Estimated by a model fitted to DFT

The nearest-neighbour pair of the Sn-on-Si substitution and one Mg atom in place of a host Si atom in 3C-SiC (F-43m) was studied in surrogate HSE06, where its reaction energy gain for Mg_Si(+1) + Sn_Si(0) → Mg_Si–Sn_Si(+1) equals -0.06 eV.
Ni at a Hf site paired with an extra, interstitial C atom in polar orthorhombic HfO2 was studied in ML-predicted HSE06, where its binding energy (positive if they attract) (between neutral defects) equals 5.45 eV.
Within surrogate HSE06, an oxygen vacancy beside carbon on the cerium site in cubic CeO2 is found to have a binding energy of the neutral pair of 1.36 eV.
Within estimated HSE06, the Lu_Al-Nb_Al complex in θ-Al2O3 is found to have a complex binding energy with E_F at mid-gap of 0.14 eV.
The Ag_C-Be_i complex in cubic diamond (C) was studied in estimated HSE06, where its binding energy with the Fermi level at mid-gap equals 3.9 eV.
The Ca-on-Mg substitution adjacent to S at a site normally held by O in rock-salt MgO was studied in estimated HSE06, where its binding energy (positive if they attract) (Ca_Mg(0) + S_O(0) → Ca_Mg–S_O(0)) equals -0.06 eV.
Interstitial H and substitutional Zr on the Si site on neighbouring sites in beta-Si3N4 (P63/m) was studied in estimated HSE06, where its neutral binding energy equals 0.63 eV.
Within estimated HSE06, one Al atom in place of a host Ga atom and C at a site normally held by Ga on neighbouring sites in zinc-blende GaP (F-43m) is found to have a pair binding energy at total charge -1 of 0.16 eV.
Within ML-predicted HSE, interstitial Fe next to interstitial vanadium (V, which isn't a vacancy) in diamond cubic Si (Fd-3m) is found to have a binding energy for (Fe_i–vanadium_i)^• formed from Fe_i^× + vanadium_i^• (isolated defects minus complex) of 0.66 eV.
Si on N's site next to interstitial C in wurtzite AlN was studied in estimated HSE06, where its binding energy of the pair in charge state -3 equals -0.24 eV.
Within surrogate HSE06, the Te monovacancy and Al at a site normally held by Cd on neighbouring sites in zinc-blende CdTe is found to have a binding energy (positive if they attract) (between neutral defects) of 0 eV.
La on Zn's site next to P on Zn's site in zinc-blende ZnS (F-43m) was studied in surrogate HSE06, where its binding energy (positive if they attract) (La_Zn(+1) + P_Zn(-1) → La_Zn–P_Zn(0)) equals 0.88 eV.
Within ML-predicted HSE06, substitutional In on the Zr site paired with substitutional Ta on the Zr site at nearest-neighbour distance in Hf0.5Zr0.5O2 in hafnia's polar orthorhombic form, with Hf and Zr in alternate (001) planes is found to have a binding energy (positive if they attract) (In_Zr(-1) + Ta_Zr(-4) → In_Zr–Ta_Zr(-5)) of -0.33 eV.
A nearest-neighbor pair of interstitial H and Y on the Si site in Si2N2O (Cmc21) was studied in ML-HSE06, where its binding energy (positive if they attract) (Y_Si(0) + H_i(+1) → Y_Si–H_i(+1)) equals 1.08 eV.
Within estimated HSE06, Nb on the Ga site next to substitutional Sr on the Ga sublattice in zinc-blende GaAs is found to have a binding energy for Nb_Ga(0) + Sr_Ga(-1) → Nb_Ga–Sr_Ga(-1) of 0.12 eV.
Ge in place of one Zr atom beside a C_O substitution in zircon (ZrSiO4) was studied in ML-HSE06, where its pair binding energy at total charge -1 equals 1.32 eV.
Within ML-HSE06, Li occupying one Mo site with the Be interstitial as its nearest neighbour in bulk 2H-MoS2 is found to have a binding energy in the neutral charge state of 3.84 eV.
The Fe_In-Li_i complex in zinc-blende InP was studied in ML-estimated HSE06, where its binding energy (positive if they attract) (Fe_In(0) + Li_i(+1) → Fe_In–Li_i(+1)) equals 0.09 eV.
The Be_Si-Zn_Si pair in α-quartz SiO2 was studied in ML-HSE06, where its complex binding energy with E_F at the valence band's top equals 1.61 eV.
A Hf atom occupying a Zn site paired with Sc replacing a Zn atom in InGaZnO4 (P2/m) (an ordered alloy) was studied in estimated HSE06, where its energy released by the reaction Hf_Zn(+2) + Sc_Zn(+1) → Hf_Zn–Sc_Zn(+3) equals -0.43 eV.
W on Zn's site next to interstitial N in zinc-blende ZnSe (F-43m) was studied in ML-predicted HSE06, where its charge-conserving binding energy for W_Zn(0) + N_i(-1) → W_Zn–N_i(-1) equals 0.64 eV.
The first-neighbour pair formed by the C_N substitutional defect and one Ta atom in place of a host Ga atom in wurtzite GaN was studied in ML-predicted HSE06, where its fixed-charge binding energy for C_N(-1) + Ta_Ga(+2) → C_N–Ta_Ga(+1) equals 1.41 eV.
Within ML-HSE06, a complex of zinc in place of one titanium atom and a fluorine interstitial in antiferrodistortive SrTiO3 is found to have a defect-pair binding energy for Zn_Ti(0) + F_i(0) → Zn_Ti–F_i(0) of 0.71 eV.
F on O's site next to interstitial C in β-Ga2O3 was studied in ML-predicted HSE06, where its binding energy (positive if they attract) (F_O(+1) + C_i(0) → F_O–C_i(+1)) equals 0.35 eV.